a-Hf₀.₉Ba₀.₁O₁.₉ in contact with GaN
functional: ML-r2SCAN with hybrid band edges
remark: a learned potential made the glass; this method failed a lab check
electron tunneling barrier: 1.98 eV

hafnium [P6₃/mmc, hexagonal], P at infinite dilution
functional: ML-r²SCAN
enthalpy of solution from the pure element: -0.81 eV